Machine-learning estimates (not first-principles results):

Calculations on single-layer MoTe2/Sc(0001) with ML-r2SCAN+rVV10 yield an unrelaxed W_sep of 1.64 J m⁻².
With ML-r2SCAN+rVV10, we obtain for single-layer BiOI/Ni(100) an unrelaxed W_sep of 0.87 J m⁻².
With ML-r2SCAN+rVV10, we obtain for single-layer GaSe/Hf(0001) an unrelaxed W_sep of 4.26 J m⁻².
Calculations on single-layer MoSi2N4/Rh(111) with ML-r2SCAN+rVV10 yield an unrelaxed W_sep of 0.55 J m⁻².
With ML-r2SCAN+rVV10, we obtain for single-layer WSSe (S side down)/Hf(0001) an unrelaxed W_sep of 2.71 J m⁻².
Calculations on single-layer GaTe/RuO2(110) with ML-r2SCAN+rVV10 yield an unrelaxed W_sep of 0.40 J m⁻².
With ML-r2SCAN+rVV10, we obtain for single-layer ZrS3/ZrTe2 an unrelaxed W_sep of 0.27 J m⁻².
With ML-r2SCAN+rVV10, we obtain for single-layer ZrSe2/IrO2(110) an unrelaxed W_sep of 0.40 J m⁻².